Estimated by a model fitted to DFT

We ran estimated r2SCAN+rVV10 on Pnma PtSi(100) on Pnnm CuSe2(001) and found that its separation work is 1.55 J/m².
We ran estimated r2SCAN+rVV10 on LaGa2(0001) grown on FePt(101) and found that its separation work is 3 J/m².
When NdCd(110) grown on CrO2(110) is calculated with estimated r2SCAN+rVV10, the separation work is 3.35 J/m².
When MgAl2O4(100) grown on CoAl2O4(100) is calculated with estimated r2SCAN+rVV10, the separation work is 6.08 J/m².
When P4/mcc TaTe4(100) on Pm-3m RbHgF3(110) is calculated with estimated r2SCAN+rVV10 (remark: this method failed a lab check: work of separation), the separation work is 0.39 J/m².
We ran estimated r2SCAN+rVV10 on Mo(110) grown on RbI(100) (remark: this method failed a lab check: work of separation) and found that its separation work is 0.49 J/m².
We ran estimated r2SCAN+rVV10 on Pnma Ni2Si(100) on I-42d CuBSe2(110) (remark: this method failed a lab check: work of separation) and found that its separation work is 1.47 J/m².
When Pd4Se(100) grown on Pt2Si(112) is calculated with estimated r2SCAN+rVV10, the separation work is 3.43 J/m².
We ran estimated r2SCAN+rVV10 on HfB12(111) grown on FeSn(0001) and found that its separation work is 5.19 J/m².
We ran estimated r2SCAN+rVV10 on BaAgSb(0001) grown on hexagonal MoS2(0001) and found that its separation work is 0.59 J/m².
When RuAl(110) on Si-ended W5Si3(110) (W5Si3 structure) is calculated with estimated r2SCAN+rVV10 (remark: this method has passed no lab check, and failed one on pairs that react), the ideal work of separation (W_sep) is 3.93 J/m².
We ran estimated r2SCAN+rVV10 on Ru(0001) grown on MgV2O6(001) (remark: this method failed a lab check: work of separation) and found that its separation work is 1.35 J/m².
We ran estimated r2SCAN+rVV10 on C2/m Gd3BiO3(20-1) on P-3m1 Pr2O2Se(0001) and found that its separation work is 1.28 J/m².
We ran estimated r2SCAN+rVV10 on MoC(11-20) grown on Ba2TiSi2O8(100) (remark: this method failed a lab check: work of separation) and found that its separation work is 1.45 J/m².
When Im-3m W(110) on I41/a SrMoO4(101) is calculated with estimated r2SCAN+rVV10 (remark: this method failed a lab check: work of separation), the separation work is 0.84 J/m².
When Sb(0001) on Y-ended YB2(0001) (aluminium diboride structure) is calculated with estimated r2SCAN+rVV10 (remark: this method has passed no lab check, and failed one on pairs that react), the ideal work of separation (W_sep) is 1.47 J/m².